At the ML-r2SCAN+rVV10 level, C4H9Br2NO2Ce2 (C2/m) shows a predicted bandgap of 0.95 eV.

According to ML-r2SCAN, Hf9Zn3In3Ni13 (P6_3mc) has a predicted bandgap of 0.00 eV.